Machine-learning estimates, not calculations

compound	space group	case	functional	remark	result
aluminum nitride	-	Mn dopant on an Al site adjacent to a Zn dopant on an Al site (Mn(Al)–Zn(Al))	estimated HSE06	-	complex binding energy (Fermi energy at mid-gap, > 0 is attractive) -0.32 eV
gallium(III) nitride	-	F dopant on a N site adjacent to an O interstitial (F(N)–Oᵢ)	ML-predicted HSE06	shallow levels aren't counted	(2+/0) level's depth below the conduction band minimum 2.41 eV
monoclinic hafnia	P2₁/c, No. 14	Hf-site vacancy adjacent to a N interstitial (V(Hf)–Nᵢ)	ML-predicted HSE06	shallow levels aren't counted	(2-/3-) level relative to the valence band maximum 3.33 eV
CuAu-I ordered InGaAs2	P-4m2	Cd on In's site next to Ti on In's site, an ordered alloy	ML-predicted HSE06	-	complex binding energy (Fermi energy at the valence band edge, > 0 is attractive) 0.28 eV
silicon	-	diffusion of interstitial Au, q = 0	estimated r2SCAN	-	migration barrier 0.25 eV
C	Fd-3m	Lu migration by the vacancy mechanism, diamond-cubic, on C's site, paired with a vacancy of C, charge +3	ML-estimated r2SCAN	-	migration barrier 8.86 eV
antiferrodistortive STO	-	Ta dopant on a Sr site adjacent to a Zr dopant on a Ti site (Ta(Sr)–Zr(Ti))	surrogate HSE06	-	complex binding energy (Fermi energy at the conduction band edge, > 0 is attractive) -0.01 eV
cubic scandia	Ia3̄, No. 206	Ta dopant on a Sc site adjacent to a Zr dopant on a Sc site (Ta(Sc)–Zr(Sc))	ML-predicted HSE06	shallow levels aren't counted	(3+/2+) level's depth below the conduction band minimum 1.4 eV
titanium mononitride	-	vacancy-mediated P diffusion on the N sublattice	ML-r2SCAN	-	migration barrier 3.87 eV
anatase TiO2	I41/amd	I on O's site next to interstitial N	ML-estimated HSE06	shallow levels aren't counted	(6+/4+) level relative to the valence band maximum 1.5 eV
diamond-cubic Ge	Fd-3m	Al on Ge's site next to Zn on Ge's site	ML-HSE06	-	complex binding energy (Fermi energy at the conduction band edge, > 0 is attractive) -0.93 eV
rhombohedral LAO	R3̄c, No. 167	diffusion of interstitial Mn, q = +2	ML-r2SCAN	-	migration barrier 1.55 eV
4H-silicon carbide	P6₃mc, No. 186	Cl interstitial adjacent to a Li interstitial (Clᵢ–Liᵢ)	surrogate HSE06	-	complex binding energy (Clᵢ (q = -1) + Liᵢ (q = +1) ⇌ (Clᵢ–Liᵢ) (q = 0), > 0 is attractive) 1.18 eV
YF3	Pnma	Pd migration by the interstitial mechanism, orthorhombic, charge +3	ML-estimated r2SCAN	-	migration barrier 2.03 eV
gallium(III) arsenide	-	antisite As on the Ga sublattice adjacent to a Ca dopant on a Ga site (As(Ga)–Ca(Ga))	ML-HSE06	-	complex binding energy (Fermi energy at the conduction band edge, > 0 is attractive) 0.17 eV
corundum aluminum oxide	R3̄c, No. 167	diffusion of interstitial W, q = +6	ML-predicted HSE06	-	migration barrier 4.88 eV
alpha-SnO	P4/nmm	Re on Sn's site next to interstitial Cr	ML-estimated HSE06	shallow levels aren't counted	(2+/+) level relative to the valence band maximum 0.3 eV
rutile stannic oxide	-	Li dopant on a Sn site adjacent to a S dopant on an O site (Li(Sn)–S(O))	ML-predicted HSE06	-	complex binding energy (Li(Sn) (q = -1) + S(O) (q = +2) ⇌ (Li(Sn)–S(O)) (q = +1), > 0 is attractive) 4.74 eV
ceria (cerium dioxide)	-	B dopant on a Ce site adjacent to a Cr interstitial (B(Ce)–Crᵢ)	ML-predicted HSE06	shallow levels aren't counted	(0/-) level relative to the valence band maximum 2.98 eV
β-silicon nitride	P6₃/m, No. 176	As dopant on a N site adjacent to a Te dopant on a N site (As(N)–Te(N))	surrogate HSE06	-	complex binding energy (As(N) (q = 0) + Te(N) (q = -1) ⇌ (As(N)–Te(N)) (q = -1), > 0 is attractive) 0.58 eV
zinc blende Si₀.₅Ge₀.₅	-	Mg dopant on a Ge site adjacent to a F interstitial (Mg(Ge)–Fᵢ), ordered alloy	surrogate HSE06	-	complex binding energy (Mg(Ge) (q = -2) + Fᵢ (q = +1) ⇌ (Mg(Ge)–Fᵢ) (q = -1), > 0 is attractive) 1.49 eV
quartz (silicon dioxide)	P3₂21, No. 154	Ga dopant on a Si site adjacent to a Nb dopant on a Si site (Ga(Si)–Nb(Si))	ML-predicted HSE06	-	complex binding energy (Fermi energy at mid-gap, > 0 is attractive) 1.2 eV
orthorhombic disilicon dinitride oxide	Cmc2₁, No. 36	Ca dopant on a Si site adjacent to antisite N on the O sublattice (Ca(Si)–N(O))	ML-HSE06	shallow levels aren't counted	(+/0) level relative to the valence band maximum 1.33 eV
monoclinic zirconium dioxide	P2₁/c, No. 14	S dopant on an O site adjacent to a Na interstitial (S(O)–Naᵢ)	surrogate HSE06	-	complex binding energy (neutral defects, > 0 is attractive) 0.3 eV